Machine-learning estimates for possibly hypothetical materials (not calculations)

We ran ML-HSE06 hybrid DFT on orthorhombic AlLaCa$_{2}$Se$_{5}$ (space group Pbcm) and found that its predicted bandgap energy is 2.19 eV. When triclinic K(Se$_{2}$HO$_{4}$)(Se$_{2}$H$_{2}$O$_{4}$)·2H$_{2}$O (space group P$\bar{1}$) is calculated with ML-HSE06 hybrid DFT, the predicted bandgap energy is 5.48 eV. We ran ML-HSE06 hybrid DFT on monoclinic IrDyF$_{7}$ (space group P2$_{1}$/c) (remark: 4f levels left out) and found that its predicted bandgap energy is 2.28 eV. When orthorhombic GaMgLaTe$_{4}$ (space group Ama2) is calculated with ML-HSE06 hybrid DFT, the predicted bandgap energy is 1.36 eV. We ran ML-HSE06+D3 on NaAlS2 (space group I-42d) and found that its predicted bandgap energy is 4.75 eV. When rhombohedral TlCsCl$_{2}$ (space group R$\bar{3}$m) is calculated with ML-HSE06 hybrid DFT, the predicted bandgap energy is 4.50 eV. When orthorhombic GdCs$_{15}$Te$_{7}$S$_{16}$ (space group Cmc2$_{1}$) is calculated with ML-HSE06 with spin-orbit coupling, the predicted bandgap energy is 1.94 eV. We ran ML-HSE06 hybrid DFT on triclinic Sc$_{11}$As$_{3}$O$_{24}$ (space group P1) and found that its predicted bandgap energy is 5.28 eV. When Sr3In3As28 (space group P21/c) is calculated with ML-HSE06 hybrid DFT, the predicted bandgap energy is 0.00 eV. When hexagonal TaGaSe$_{2}$ (space group P$\bar{6}$m2) is calculated with ML-HSE06 hybrid DFT, the predicted bandgap energy is 0.00 eV. We ran ML-HSE06 hybrid DFT on monoclinic TaGaO$_{4}$ (space group P2$_{1}$/c) and found that its predicted bandgap energy is 3.96 eV. We ran ML-HSE06+D3 on (CH3NH3)2HgCl4 (space group Cmce) and found that its predicted bandgap energy is 3.65 eV. When triclinic C$_{7}$H$_{11}$NO$_{8}$Sn (space group P$\bar{1}$) is calculated with ML-HSE06 hybrid DFT, the predicted bandgap energy is 4.14 eV. When NaCaPO4 (space group Pnma) is calculated with ML-DD-r²SCANH with spin-orbit coupling, the predicted bandgap energy is 9.26 eV. We ran ML-HSE06 hybrid DFT on rhombohedral Sn$_{2}$Ti$_{5}$C$_{3}$ (space group R$\bar{3}$m) and found that its predicted bandgap energy is 0.00 eV. When hexagonal PbAuCa (space group P6$_{3}$/mmc) is calculated with ML-HSE06 hybrid DFT, the predicted bandgap energy is 0.00 eV. When triclinic Be$_{5}$MgTe$_{4}$S$_{2}$ (space group P$\bar{1}$) is calculated with ML-HSE06 hybrid DFT, the predicted bandgap energy is 2.92 eV. We ran ML-HSE06 hybrid DFT on ZnGeSb (space group Pbca) and found that its predicted bandgap energy is 0.43 eV. We ran ML-HSE06 hybrid DFT on cubic InAg$_{4}$La (space group F$\bar{4}$3m) and found that its predicted bandgap energy is 0.00 eV. We ran ML-HSE06 hybrid DFT on trigonal CrMnNaCl$_{6}$ (space group P$\bar{3}$1c) and found that its predicted bandgap energy is 3.40 eV. When Y3GaSe6 (space group Cmc21) is calculated with ML-HSE06 hybrid DFT, the predicted bandgap energy is 2.38 eV. When tetragonal Au$_{2}$Pb$_{9}$Mg$_{4}$S$_{14}$ (space group I4/mmm) is calculated with ML-HSE06 hybrid DFT, the predicted bandgap energy is 0.38 eV. When Fr2TlI5 (space group I4mm) is calculated with ML-HSE06 hybrid DFT, the predicted bandgap energy is 1.38 eV. When FrSH (space group Pnna) is calculated with ML-HSE06 hybrid DFT, the predicted bandgap energy is 3.99 eV.